ML-r2SCAN gives the FeV2As4(20-1) surface (C2/m) a work function of 4.90 eV.
ML-r2SCAN gives K2MgTaGe3O10 (C2) (remark: without LO-TO splitting) a highest zone-center phonon frequency of 875 cm⁻¹.
ML-r2SCAN+rVV10 predicts that LuBiSe2 (R-3m) has a bulk modulus of 53 GPa.
ML-r2SCAN gives the largely disordered AgY/a-HfO2 interface, interfacial oxygen 7 nm⁻² (remark: a learned potential made the glass) a unrelaxed work of separation of 3.96 J/m².
ML-r2SCAN+rVV10 with HSE06 band edges gives the Pd(111)–1L TiS3 interface (remark: this method failed a lab check) an electron barrier of 0.33 eV.
ML-r2SCAN+rVV10 with HSE06 band edges predicts that the Cr(110)–1L SnS2 interface (remark: this method failed a lab check) has an electron barrier of 0.99 eV.
ML-r2SCAN predicts that La2AlZnN (P4/mmm) has a plasma frequency of 3.31 eV.
ML-HSE06 predicts that CdAuF5 (C2/c) has a predicted band gap of 3.92 eV.
ML-r2SCAN gives the (102) surface of YHf2Ta2Ni8Ru2 (P4mm) a surface energy of 2.27 J/m².
ML-r2SCAN+D4 gives LiSiS (R-3m) a predicted band gap of 0.75 eV.
ML-r2SCAN+rVV10 with HSE06 band edges predicts that the cubic ZrO2(110)/K2O(111) interface has a valence offset (film less substrate) of -1.65 eV.
ML-r2SCAN gives a dilute Se solute in Ta (Im-3m) a heat of solution from its element of 0.08 eV.
ML-r2SCAN+rVV10 predicts that amorphous Nb oxynitride with 44% N (remark: a learned potential made the glass) has a density of 4.96 g/cm³.
ML-r2SCAN+rVV10 predicts that bilayer Nb2GeS4 (remark: this method failed a lab check) has a work of separation of 0.350 J/m².
ML-r2SCAN+rVV10 with HSE06 band edges predicts that the Ru(11-20)–1L SnS2 interface (remark: this method failed a lab check) has an electron barrier of 0.73 eV.
ML-PBEsol gives Re3H (R-3c) a bulk modulus of 341 GPa.
ML-r2SCAN gives amorphous Si53Na33Zr14 oxide (remark: a learned potential made the glass) a static dielectric constant of 6.99.
ML-r2SCAN predicts that La2TbSe3F3 (P4/nmm) (temperature: 300 K) has an isotopically pure lattice thermal conductivity of 3.6 W/(m K).
ML-r2SCAN+rVV10 predicts that melt-quenched amorphous TiOxNy (N/(N+O) = 0.93) (remark: a learned potential made the glass) has a formation energy of -1.79 eV/atom.
ML-r2SCAN+U+rVV10 gives Ca(NH3)2Br2 (C2/m) a mean electron effective mass of 0.41 electron masses.
ML-r2SCAN+rVV10 predicts that the Mg(0001)–1L PtTe2 interface has a unrelaxed work of separation of 0.70 J/m².
ML-r2SCAN+U predicts that a (001)-oriented surface of NiFeO(VO4) (Pnma) (from the bulk band edges) has an ionization potential of 6.92 eV.
ML-r2SCAN predicts that the Ba2RuGa3(10-10) surface (P63/mmc) has a surface energy of 0.51 J/m².
ML-HSE06 gives RaV13O18 (P1) a predicted band gap of 1.31 eV.